ML estimates for known or invented materials (not calculations)

Task: estimate the ML-r²SCAN+rVV10 result for a ThN(100) [Fm-3m]/CaZn2As2(0001) [P-3m1] stack (remark: this method failed a lab check).
Answer: interfacial work of separation 1.51 J m⁻²

Task: estimate the ML-r²SCAN+rVV10 result for P42/mnm IrO2(100) on Fm-3m NaBr(100) (remark: this method failed a lab check).
Answer: interfacial work of separation 0.79 J m⁻²